{"formula": "Ba5V5O14", "sg": "C2/m", "xc": "ML-r2SCAN+U", "energy separation to the next conduction band of the same spin [eV]": 0.03}
{"formula": "Mn7OF13", "sg": "Cm", "xc": "ML-r2SCAN+U", "energy separation to the next conduction band of the same spin [eV]": 1.70}
{"formula": "K3Tm5(VO4)6", "sg": "C2/c", "xc": "ML-r2SCAN+U", "energy separation to the next conduction band of the same spin [eV]": 0.00}
{"formula": "Mn5H9N2O8Yb", "sg": "C222_1", "xc": "ML-r2SCAN+rVV10", "energy separation to the next conduction band of the same spin [eV]": 0.02}
{"formula": "MgZn4Co6O16", "sg": "Cm", "xc": "ML-r2SCAN+U", "energy separation to the next conduction band of the same spin [eV]": 0.05}
{"formula": "Ca27RuC26Se9", "sg": "P3m1", "xc": "ML-r²SCAN", "energy separation to the next conduction band of the same spin [eV]": 0.04}
{"formula": "Rb3Ba2NpO6", "sg": "C2/m", "xc": "ML-r²SCAN", "energy separation to the next conduction band of the same spin [eV]": 0.04}
{"formula": "CuPuF6", "sg": "R-3m", "xc": "ML-r²SCAN", "energy separation to the next conduction band of the same spin [eV]": 0.13}
{"formula": "Ba4CaRh2Fe4F28", "sg": "C2", "xc": "ML-r2SCAN+U", "energy separation to the next conduction band of the same spin [eV]": 0.01}
{"formula": "PbMn(SO4)2", "sg": "C2/m", "xc": "ML-r2SCAN+U", "energy separation to the next conduction band of the same spin [eV]": 0.21}
{"formula": "Sr2YNpO6", "sg": "C2/m", "xc": "ML-r²SCAN", "energy separation to the next conduction band of the same spin [eV]": 0.03}
{"formula": "Rb3Bi3PuS8", "sg": "R-3m", "xc": "ML-r2SCAN+rVV10", "energy separation to the next conduction band of the same spin [eV]": 0.02}
{"formula": "LiSrCuF6", "sg": "P1", "xc": "ML-r²SCAN", "energy separation to the next conduction band of the same spin [eV]": 0.04}
{"formula": "SmCoC5O10", "sg": "P2_1/c", "xc": "ML-r2SCAN+U", "energy separation to the next conduction band of the same spin [eV]": 0.01}
{"formula": "OsBr3F", "sg": "Pmma", "xc": "ML-r2SCAN+rVV10", "energy separation to the next conduction band of the same spin [eV]": 0.02}
{"formula": "Y4Ni3ZrO14", "sg": "C2/c", "xc": "ML-r2SCAN+U", "energy separation to the next conduction band of the same spin [eV]": 0.04}